At the ML-r²SCAN+rVV10 level, the (311) surface of SiC6Nd2H18Cl4 in P21/c (remark: 4f levels left out) shows an ionization potential of 6.33 eV. At the ML-r2SCAN level, a neutral Cu vacancy in Cu6GeWS8 in F-43m (Cu-rich) shows a formation energy of 0.81 eV.